Task: estimate the ML-r2SCAN+rVV10 and HSE06 result for RbZnAs (P4/nmm).
Answer: position of the strongest infrared absorption band 144 cm-1

Task: estimate the ML-r2SCAN shifted to the HSE06 gap result for SrTi(SeO4)3 (R3c).
Answer: Abbe number (ν$_{d}$) 27

Q: What does ML-r2SCAN give for GdNi$_{4}$MgGa$_{2}$ (#166)?
A: The lowest unscreened intraband plasma energy over electric-field directions is 3.8 eV.

Task: estimate the ML-r2SCAN result for Sc$_{2}$FeRhC (#123).
Answer: energy of the lowest plasmon mode 12 eV

Task: estimate the ML-r2SCAN+rVV10 result for tetragonal TaO$_{2}$(100) on a trigonal SiO$_{2}$(01$\bar{1}$1) substrate.
Answer: interface dipole barrier -1.1 eV

Q: What does ML-r2SCAN give for Cr$_{15}$Sn$_{3}$B$_{5}$Pb$_{2}$ (#164)?
A: The speed of sound (transverse waves) is 3.1 km/s.

Q: What does ML-r2SCAN give for Be$_{2}$RhMoS$_{6}$ (#148)?
A: The fractional change in magnetic moment per fractional change in volume is 1.8.

Task: estimate the ML-r2SCAN+rVV10 result for C$_{7}$H$_{7}$CeS$_{2}$O$_{8}$ (#2).
Answer: splitting between the top valence band and the next same-spin band 0.05 eV

Q: What does ML-r2SCAN+U give for YV$_{5}$O$_{12}$ (#5)?
A: The magnetisation μ$_{0M}$ is 0.22 T.

Q: What does ML-r2SCAN give for the (10$\bar{2}$) surface of Sr$_{2}$SnS$_{4}$ (#11)?
A: The estimated energy gap at the surface is 2.4 eV.

Task: estimate the ML-r2SCAN+rVV10 shifted to the HSE06 gap result for BaLaAgS3 (Pnma).
Answer: direct optical absorption coefficient α at λ = 589 nm 0 per μm

Q: What does ML-r2SCAN give for LiSr$_{3}$TaO$_{6}$ (#167)?
A: The n-type DOS effective mass is 2.0 m0.

Q: What does ML-r2SCAN give for the (01-11) surface of Eu7LuO12 (P3121)?
A: The E − E$_{VBM}$ of occupied surface states is 0.19 eV.

Task: estimate the ML-r2SCAN+rVV10 and r2SCAN result for CH$_{3}$KO$_{3}$ (#33).
Answer: electron polaron binding energy 309 meV

Q: What does ML-r2SCAN give for nickel triphosphide (#139)?
A: The D(E$_{F}$) is 0.40 per eV per atom.

Task: estimate the ML-r2SCAN result for HoZnSnGeAu (Amm2).
Answer: interband contribution to ε$_{2}$ at 0.5 eV 58